Surrogate-model predictions

When R-3m CuRhO2(01-12) on Fm-3m GeTe(111) is calculated with ML-predicted r2SCAN+rVV10, the work of interfacial separation is 1.11 J m-2.
When Hf3Al3C5(0001) grown on calcium zirconate (010) is calculated with ML-predicted r2SCAN+rVV10 (remark: this method failed a lab check: work of separation), the work of interfacial separation is 1.96 J m-2.
When P4/mmm FePt(101) on C2/m In2Si2O7(010) is calculated with ML-predicted r2SCAN+rVV10 (remark: this method failed a lab check: work of separation), the work of interfacial separation is 1.33 J m-2.
We ran ML-predicted r2SCAN+rVV10 on iron(110) grown on indium monoselenide (0001) [P63/mmc] (remark: this method failed a lab check: work of separation) and found that its work of interfacial separation is 1.08 J m-2.
We ran ML-predicted r2SCAN+rVV10 on CuAl(001) grown on aluminum(110) and found that its work of interfacial separation is 2.54 J m-2.
We ran ML-predicted r2SCAN+rVV10 on ditungsten carbide (101) grown on RbSmO2(0001) (remark: this method failed a lab check: work of separation) and found that its work of interfacial separation is 0.67 J m-2.
When P63/mmc Zn(10-10) on P63/mmc Ru(0001) is calculated with ML-predicted r2SCAN+rVV10, the work of interfacial separation is 4.05 J m-2.
We ran ML-predicted r2SCAN+rVV10 on yttrium phosphate (110) grown on BaCu2O2(100) and found that its work of interfacial separation is 0.72 J m-2.
When platinum(110) grown on rhodium(100) is calculated with ML-predicted r2SCAN+rVV10, the work of interfacial separation is 4.74 J m-2.
We ran ML-predicted r2SCAN+rVV10 on Bi2TeO5(100) grown on silicon(100) and found that its work of interfacial separation is 1.57 J m-2.
When tin(110) grown on Sr2Sn(001) is calculated with ML-predicted r2SCAN+rVV10 (remark: this method failed a lab check: work of separation), the work of interfacial separation is 1.4 J m-2.
When CuAu(001) grown on AuSn(10-10) is calculated with ML-predicted r2SCAN+rVV10, the work of interfacial separation is 2.23 J m-2.